## hexagonal Fe3Te2Ir3 (P6_3/mmc)
ML-r2SCAN+rVV10 results
rigidity modulus: 42.5 GPa